Machine-learning estimates (not simulated directly)

Calculations on rhombohedral Cs2ZrNb6O18 (space group R-3c) with ML-r²SCAN shifted to the HSE06 gap yield a Δn(λ → ∞) of 0.04.
Calculations on rhombohedral Ba4NiTc2O12 (space group R-3m) with ML-r²SCAN+U shifted to the HSE06 gap yield a Δn(λ → ∞) of 0.03.
With ML-r²SCAN shifted to the HSE06 gap, we obtain for orthorhombic Nd6N3S4I (space group Pnma) a Δn(λ → ∞) of 0.05.
Calculations on monoclinic K3ScAc2Te6 (space group C2/m) with ML-r²SCAN+rVV10 shifted to the HSE06 gap yield a Δn(λ → ∞) of 0.16.
With ML-r²SCAN shifted to the HSE06 gap, we obtain for monoclinic LaErZn6As6 (space group Cm) a Δn(λ → ∞) of 0.12.
With ML-r²SCAN+rVV10 shifted to the HSE06 gap, we obtain for Ge2Si3Se5 (space group P31) a Δn(λ → ∞) of 0.21.
With ML-r²SCAN+U shifted to the HSE06 gap, we obtain for monoclinic Sr2CrTeO6 (space group P21/c) a Δn(λ → ∞) of 0.03.
Calculations on orthorhombic gadolinium oxycarbonate (space group Ama2) with ML-r²SCAN shifted to the HSE06 gap yield a Δn(λ → ∞) of 0.06.
With ML-r²SCAN shifted to the HSE06 gap, we obtain for TaVO5 (space group P4/n) a Δn(λ → ∞) of 0.10.
With ML-r²SCAN shifted to the HSE06 gap, we obtain for orthorhombic Y3AlS6 (space group Cmc21) a Δn(λ → ∞) of 0.04.
With ML-r²SCAN shifted to the HSE06 gap + SOC, we obtain for triclinic Cs3K2Sr2Hg3F30 (space group P-1) a Δn(λ → ∞) of 0.19.
Calculations on orthorhombic ordered BaTeSe0.75S2.25 (space group Amm2) with ML-r²SCAN+rVV10 shifted to the HSE06 gap yield a Δn(λ → ∞) of 0.6.
Calculations on trigonal HfVPbBr8 (space group P-31m) with ML-r²SCAN+U+rVV10 shifted to the HSE06 gap yield a Δn(λ → ∞) of 0.05.
With ML-r²SCAN+rVV10 shifted to the HSE06 gap, we obtain for orthorhombic LaBi3O6 (space group Ibam) a Δn(λ → ∞) of 0.08.
With ML-r²SCAN shifted to the HSE06 gap, we obtain for orthorhombic strontium metaborate (space group Cccm) a Δn(λ → ∞) of 0.05.
Calculations on triclinic K2Hg2NiCl8 (space group P-1) with ML-r²SCAN+U+rVV10 shifted to the HSE06 gap yield a Δn(λ → ∞) of 0.13.
With ML-r²SCAN+rVV10 shifted to the HSE06 gap, we obtain for trigonal DySb3F18 (space group P-3) a Δn(λ → ∞) of 0.007.
With ML-r²SCAN shifted to the HSE06 gap, we obtain for monoclinic BaGa2As2 (space group P2/m) a Δn(λ → ∞) of 0.16.
Calculations on monoclinic Cs2TcBr4F2 (space group C2/m) with ML-r²SCAN+rVV10 shifted to the HSE06 gap yield a Δn(λ → ∞) of 0.22.
Calculations on hexagonal Zn4(NH3)(CN2)2 (space group P63mc) with ML-r²SCAN shifted to the HSE06 gap yield a Δn(λ → ∞) of 0.13.
Calculations on monoclinic Ga(NH3)2F3 (space group C2/m) with ML-r²SCAN+rVV10 shifted to the HSE06 gap yield a Δn(λ → ∞) of 0.026.
With ML-r²SCAN+U shifted to the HSE06 gap, we obtain for triclinic RbZnFeF6 (space group P1) a Δn(λ → ∞) of 0.025.
With ML-r²SCAN shifted to the HSE06 gap + SOC, we obtain for monoclinic Fr2Cs3TlI6 (space group Pc) a Δn(λ → ∞) of 0.007.
With ML-r²SCAN+rVV10 shifted to the HSE06 gap, we obtain for triclinic Si15Te15H26O4F2 (space group P-1) a Δn(λ → ∞) of 0.3.
Calculations on triclinic ordered Ba3Sb4Te2.25S6.75 (space group P-1) with ML-r²SCAN+rVV10 shifted to the HSE06 gap yield a Δn(λ → ∞) of 0.4.
With ML-r²SCAN shifted to the HSE06 gap + SOC, we obtain for monoclinic BaCdI2Br2 (space group C2/m) a Δn(λ → ∞) of 0.07.
Calculations on monoclinic Mn2HfO6 (space group Pc) with ML-r²SCAN+U shifted to the HSE06 gap yield a Δn(λ → ∞) of 0.12.
With ML-r²SCAN shifted to the HSE06 gap + SOC, we obtain for tetragonal BaInGaTe4 (space group P4/nbm) a Δn(λ → ∞) of 0.26.
With ML-r²SCAN shifted to the HSE06 gap, we obtain for PuTaO6 (space group C2/m) a Δn(λ → ∞) of 0.09.
With ML-r²SCAN shifted to the HSE06 gap, we obtain for monoclinic SrSc2HfN4 (space group P2/m) a Δn(λ → ∞) of 0.14.
Calculations on Pb3Se2I2 (space group C2/m) with ML-r²SCAN+rVV10 shifted to the HSE06 gap yield a Δn(λ → ∞) of 0.3.
Calculations on rhombohedral BaF3 (space group R-3m) with ML-r²SCAN shifted to the HSE06 gap yield a Δn(λ → ∞) of 0.8.